Predictions of a model fitted to DFT for materials that may not exist (not calculations)

compound & space group & system & functional & remark & result \\
\hline
GaN (0001) contacted by WB & - & - & ML-r2SCAN with HSE06 band edges & this method failed a lab check & barrier height Φ_Bn 1.36 eV \\
Cs2Si25N24H15I & P1 & - & ML-r2SCAN & - & estimated electronic band gap 2.87 eV \\
P4/mmm MnPt(110) on Cmm2 V2WO8(010) & - & - & ML-r2SCAN+rVV10 with HSE06 band edges & this method failed a lab check & barrier height Φ_Bn -0.13 eV \\
half-Heusler VFeSb (110) on zircon-type HfSiO4 (110) & - & - & ML-r2SCAN+rVV10 with HSE06 band edges & - & valence band discontinuity ΔE_v (positive if higher in VFeSb) 4.25 eV \\
RbBaYWO6 & F-43m & (210) surface & ML-r2SCAN & - & surface energy σ 1.20 J/m2 \\
ThTi6N2 & P21212 & - & ML-r2SCAN & - & formation energy from the elements -0.90 eV per atom \\
LiCeZr2TlB13 & P-62m & - & ML-r2SCAN & - & bulk modulus K 149 GPa \\
cubic VN (100) contact on orthorhombic RuSb2 (110) & - & - & ML-r2SCAN+rVV10 with HSE06 band edges & this method failed a lab check & barrier height Φ_Bn -0.08 eV \\